molybdenum disulfide monolayer supported on rhodium ditelluride | ML-r2SCAN+rVV10 | unrelaxed work of separation W_sep 0.31 J m-2